compound; symmetry; functional; remark; result
P63/mmc Lu(0001) on P3121 Se(10-10); -; ML-r²SCAN+rVV10 with HSE06 band edges; this method failed a lab check; Φ_Bp 0.5 eV
orthorhombic Ag2Ga3Hf2V9Zr2; Amm2; ML-r2SCAN meta-GGA; -; imaginary part of the interband dielectric function at 1.5 eV 30